Estimates for ideal, clean interfaces

trigonal Se(10-10) with a hcp Os(0001) overlayer by estimated r2SCAN+rVV10 (remark: this method failed a lab check: work of separation) => work of separation 2.77 J/m²
P-6m2 WC(10-10) on P4/mbm V3B2(201) by estimated r2SCAN+rVV10 => work of separation 5.63 J/m²
trigonal Ge2As2Te5(0001) with a rhombohedral Cs2O(0001) overlayer by estimated r2SCAN+rVV10 => work of separation 0.48 J/m²
tetragonal Ba2ZnN2(110) with a cubic YPt3(100) overlayer by estimated r2SCAN+rVV10 (remark: this method failed a lab check: work of separation) => work of separation 1.84 J/m²
Fm-3m ZrB12(111) on R-3m Ba2PCl(01-12) by estimated r2SCAN+rVV10 (remark: this method failed a lab check: work of separation) => work of separation 1.05 J/m²
bcc Cs(100) with a fcc Au(111) overlayer by estimated r2SCAN+rVV10 => work of separation 1.22 J/m²
tetragonal PbF4(001) with an ε-Cu15Si4(100) overlayer by estimated r2SCAN+rVV10 (remark: this method failed a lab check: work of separation) => work of separation 3.35 J/m²
Fm-3m Ag(111) on R-3 CaPdF6(01-12) by estimated r2SCAN+rVV10 (remark: this method failed a lab check: work of separation) => work of separation 1.13 J/m²
thortveitite-type In2Si2O7(110) with a tetragonal FePt(101) overlayer by estimated r2SCAN+rVV10 (remark: this method failed a lab check: work of separation) => work of separation 1.35 J/m²
P63/mmc Er(0001) on P63/mmc ZrNi3(10-11) by estimated r2SCAN+rVV10 => work of separation 4.15 J/m²
hexagonal Sm(0001) with an orthorhombic BaAg2(011) overlayer by estimated r2SCAN+rVV10 => work of separation 1.41 J/m²
orthorhombic CaBr2(100) with a TiSi2(010) [Fddd] overlayer by estimated r2SCAN+rVV10 (remark: this method failed a lab check: work of separation) => work of separation 0.6 J/m²